Estimated by a model fitted to DFT

Ho(10-11) with a MgCu2(111) overlayer
functional: ML-estimated r2SCAN+rVV10
work of separation: 3.1 J/m²